Task: estimate the ML-r2SCAN result for Gd₃NiAlS₇ in P6₃ (at 300 kelvin).
Answer: lattice thermal conductivity without isotope scattering 1.8 W/m-K

Q: What does ML-r2SCAN give for LaW₂SbO₉(021) in C2/c (from the bulk band edges)?
A: The IP is 7.5 eV.